## LaxBi1−xLuO3 (x = 0.5)–SrSnO3 heterointerface, (001) orientation, at the in-plane lattice constant of Sr0.5Pb0.5Zr0.5Sn0.5O3
an ML model of a dielectric-dependent hybrid+SOC results
remark: this method failed a lab check
barrier height for holes going from the first layer to the second layer: 1.54 eV

## Mg3Ni4B4C3 (P4/mmm)
ML-DFT-r2SCAN results
plasma frequency: 3.41 eV

## CdSe/Hg0.125Cd0.875Se on Cd0.6875Mg0.3125Se(001)
ML-HSE06+SOC results
remark: this method failed a lab check
barrier height for holes going from the first layer to the second layer: -0.08 eV

## Hf (P6_3/mmc), dilute Co impurity
ML-DFT-r2SCAN results
E_sol relative to the pure solute element: 1.07 eV